SnS monolayer supported on ZrC(100)
functional: ML-r2SCAN+rVV10
unrelaxed work of separation W_sep: 0.91 J/m²